ML estimates for materials that may not exist:

* amorphous Al26.2Y8.5Ta3.8O61.5: an ML model of a learned potential specific mass 4.24 g/cm^3
* In0.5Al0.5As0.875P0.125/AlxGa1−xSb (x = 0.6875) interface on InP(001): ML-HSE06+SOC (remark: this method failed a lab check) conduction band offset (second layer relative to the first layer) 0.35 eV
* CaYO(BO3) (Pnma), Ca migration by the interstitial mechanism, charge: 2, path: the easiest: ML-HSE06 on a learned potential's paths migration energy 0.48 eV
* kesterite Ag2ZnGeSe4: ML-r²SCANh static dielectric constant ε_0 10.3
* Sr2Au3Sn4Ge (#115), neutral vacant Sn site, tin-rich environment: ML-r2SCAN defect formation energy 0.40 eV
* La3Fe3Al (#63): ML-r²SCAN+rVV10 bulk modulus K 54 GPa
* Sr3Zn2Sn3IrPd12 (P-3m1), neutral Zn vacancy, Zn-rich: ML-r2SCAN defect formation energy 1.84 eV
* BiOI monolayer/Au(111) interface: ML-r²SCAN+rVV10 with HSE06 band edges (remark: this method failed a lab check) n-type Schottky barrier -0.23 eV
* Ti2Pt2SnSi (Pm), Sb on Si's site: ML-r²SCAN with HSE06 band edges (remark: further charges may be stable) transition level ε(+/0) measured from the VBM 1.34 eV
* CsLaCdTe3 (Cmcm), (010) surface: ML-r2SCAN ionisation energy 3.36 eV
* amorphous Nb96Ge4 oxide: ML-r²SCAN with HSE06's shift (remark: a learned potential made the glass; this method failed a lab check) estimated Tauc optical gap 4.15 eV
* ZnS (zinc sulfide) (#216), Ne at an interstitial site: an ML model of the study of a defect (r²SCAN, against HSE06's band edges) (remark: further charges may be stable) formation energy of the defect with the Fermi level at mid-gap, under growth conditions that favour it 2.10 eV
* MgWRu2 (#225), (310) slab: ML-r2SCAN γ_surf 2.95 J/m²
* Ba0.5Pb0.5HfO3/LaScO3 on LaScO3(001): an ML model of a dielectric-dependent hybrid+SOC (remark: this method failed a lab check) valence band offset (first layer relative to the second layer) 0.47 eV
* BiOI monolayer/1T-TaSe2 interface: ML-r²SCAN+rVV10 with HSE06 band edges (remark: this method failed a lab check) n-type Schottky barrier 0.20 eV
* Ta2FePtSn2 (#122), substitutional Ga on the Sn site, under the most favorable growth conditions for the defect: ML-r²SCAN with HSE06 band edges (remark: further charges may be stable) defect formation energy with E_F halfway between the VBM and CBM 0.64 eV
* Ba3P4(010) (Fdd2) on InP(110) (F-43m): ML-r²SCAN+rVV10 with HSE06 band edges valence band offset (film relative to the substrate) 0.63 eV
* Nd3Al4Ni2Pt18 (Cm): ML-r2SCAN (remark: 4f levels left out) estimated energy gap 0.00 eV
* Sr3Al2O5Cl2 (#139): ML-r²SCAN+U and HSE06 static dielectric constant ε_0 12.2
* Pt3In2As (Cmcm): ML-r2SCAN G-modulus 40.4 GPa
* amorphous Ta60Bi40 oxide: ML-r²SCAN+rVV10 (remark: a learned potential made the glass) energy of formation from the elements -2.50 eV/atom
* ErH2 contact on AlGaAs2(110): ML-r²SCAN with HSE06 band edges (remark: this method failed a lab check; 4f levels left out) n-type Schottky barrier 0.66 eV
* melt-quenched amorphous TiO$_2$-doped SiO$_2$ (11 mol% TiO$_2$): ML-r2SCAN (remark: a learned potential made the glass) form. energy -2.94 eV/atom
* amorphous Cr42In35Ga23 oxide: ML-r²SCAN+rVV10 (remark: a learned potential made the glass) gravimetric density 5.44 g/cm^3